Estimated by a model fitted to DFT

| Formula | Functional | Remark | Work of separation [J m-2] |
|---|---|---|---|
| R3m KNO3(11-20)/I4/mmm Na4OI2(001) interface | ML-r2SCAN+rVV10 | - | 0.22 |
| P63/mmc Ru(0001)/Fm-3m HfO2(111) interface | ML-r2SCAN+rVV10 | this method failed a lab check: work of separation | 1.41 |
| Im-3m Nb(110) on P-62m SrAs(10-10) | ML-r2SCAN+rVV10 | this method failed a lab check: work of separation | 2.14 |
| Fe(110) bonded to HfSi(111) (FeB type) | ML-r2SCAN+rVV10 | this method has passed no lab check, and failed one on pairs that react | 3.8 |
| F-43m ThNiSn(110) on P2/c InNbO4(110) | ML-r2SCAN+rVV10 | - | 2.01 |
| P63/mmc PtSn(10-11)/P-1 Fe3Al2Si3(001) interface | ML-r2SCAN+rVV10 | this method failed a lab check: work of separation | 3.42 |
| Pm-3m ZrIr3(100)/R-3 BiI3(01-12) interface | ML-r2SCAN+rVV10 | this method failed a lab check: work of separation | 1.95 |
| Pna21 MgSiN2(010) on Pnma Sr2Si(001) | ML-r2SCAN+rVV10 | - | 1.12 |
| P63/mmc Tl(10-10)/P6/mmm LaGa2(0001) interface | ML-r2SCAN+rVV10 | - | 1.61 |
| Fm-3m Th(111) on R-3m AgScO2(11-20) | ML-r2SCAN+rVV10 | this method failed a lab check: work of separation | 3.1 |
| I4/mcm Ta2Si(211) on P-3m1 TiTe2(0001) | ML-r2SCAN+rVV10 | - | 1.27 |
| Im-3m Ra(110)/Fd-3m Ca2Nb2O7(110) interface | ML-r2SCAN+rVV10 | this method failed a lab check: work of separation | 1.07 |
| Pnma MoO3(100)/R-3m RbYS2(0001) interface | ML-r2SCAN+rVV10 | - | 0.52 |
| P-6m2 MoP(10-10)/Pnma Sr2Si(010) interface | ML-r2SCAN+rVV10 | this method failed a lab check: work of separation | 2.06 |
| Pmc21 AlInN2(100) [wurtzite (11-20)]/I4mm BaSrTi2O6(110) [perovskite (100)] interface | ML-r2SCAN+rVV10 | - | 2.7 |
| Tl(0001) bonded to WSi2(110) (molybdenum disilicide type) | ML-r2SCAN+rVV10 | this method has passed no lab check, and failed one on pairs that react | 1.51 |
| Pnma Co2Si(001)/P6/mmm MgB2(10-11) interface | ML-r2SCAN+rVV10 | - | 3.45 |
| P63/mmc Mo2GaC(10-10)/F-43m InAs(110) interface | ML-r2SCAN+rVV10 | this method failed a lab check: work of separation | 1.04 |
| P6/mmm TiB2(10-12)/Fm-3m ZrO2(110) interface | ML-r2SCAN+rVV10 | this method failed a lab check: work of separation | 2.33 |
| P6/mmm AlB2(0001)/R-3c NaNO3(0001) interface | ML-r2SCAN+rVV10 | this method failed a lab check: work of separation | 3.1 |
| I4/mcm Mo5Si3(101) on R-3m LiPb(11-20) | ML-r2SCAN+rVV10 | - | 1.88 |
| Fm-3m Pd(100)/P63/mmc Hf(10-11) interface | ML-r2SCAN+rVV10 | - | 5.69 |
| Im-3m Cr(110)/P63/mmc Pt2B(10-10) interface | ML-r2SCAN+rVV10 | - | 4.74 |
| Pm-3m CoAl(111)/Cmcm AgCuS(100) interface | ML-r2SCAN+rVV10 | this method failed a lab check: work of separation | 2.7 |
| Pnma Cr3C2(001)/P-3m1 Nd2O3(0001) interface | ML-r2SCAN+rVV10 | this method failed a lab check: work of separation | 1.93 |
| Fm-3m LaBi(100) on Fd-3m LaRu2(111) | ML-r2SCAN+rVV10 | - | 1.41 |
| P4/nmm ZrSiS(001) on P63mc CdS(11-20) | ML-r2SCAN+rVV10 | this method failed a lab check: work of separation | 0.36 |
| I41md TaP(001) on Pnnm InS(100) | ML-r2SCAN+rVV10 | this method failed a lab check: work of separation | 3 |
| Cmcm VB(111) on P6/mmm YSi2(11-20) | ML-r2SCAN+rVV10 | - | 2.65 |
| Pnma YAlO3(001)/Cmc21 Si2N2O(100) interface | ML-r2SCAN+rVV10 | - | 3.63 |
| P-62m TaN(11-20)/Pm-3m LaCd(110) interface | ML-r2SCAN+rVV10 | - | 2.49 |
| Pnma Ni3B(001)/P6222 TaGe2(10-10) interface | ML-r2SCAN+rVV10 | - | 4.44 |